formula  space group  case  functional  formation enthalpy [eV]
Sn2SeS  P2_1/m  neutral sulfur vacancy (V_S), S-rich  ML-DFT-r2SCAN  2.5
Bi3AsS3  R3m  neutral sulfur vacancy (V_S), S-rich  ML-DFT-r2SCAN  1.6
Ta2Te2O11  C2/c  neutral oxygen vacancy (V_O), O-rich  ML-DFT-r2SCAN  2.1
Ni2Au3Sb5  Ibam  neutral nickel vacancy (V_Ni), Ni-rich  ML-DFT-r2SCAN  0.9
PaOs  Pm-3m  neutral osmium vacancy (V_Os), Os-rich  ML-DFT-r2SCAN  0.3
C17H16O  P2_1  neutral oxygen vacancy (V_O), O-rich  ML-DFT-r2SCAN  3.4
BaCaTi2O6  I4mm  neutral oxygen vacancy (V_O), O-rich  ML-DFT-r2SCAN  5.2
Y3Zn7As2  P4_2nm  neutral yttrium vacancy (V_Y), Y-rich  ML-DFT-r2SCAN  3.0
Fr8In2O7  P2_1/c  neutral oxygen vacancy (V_O), O-rich  ML-DFT-r2SCAN  3.1
RuIrO4  I4_1md  neutral oxygen vacancy (V_O), O-rich  ML-DFT-r2SCAN  3.9
NbW5Mo4  P4/mmm  neutral W vacancy, W-rich  ML-DFT-r2SCAN  3.2
Y2Pt3Ge5  Ibam  neutral platinum vacancy (V_Pt), Pt-rich  ML-DFT-r2SCAN  1.6
LiReO3  Pnna  neutral oxygen vacancy (V_O), O-rich  ML-DFT-r2SCAN  4.5
InNbAs  P4/nmm  neutral indium vacancy (V_In), In-rich  ML-DFT-r2SCAN  1.4
Hf3GaC2  P63/mmc  neutral Hf vacancy, Hf-rich  ML-DFT-r2SCAN  5.7
Pr4Al5Cu6  Cmc2_1  neutral aluminum vacancy (V_Al), Al-rich  ML-DFT-r2SCAN  1.8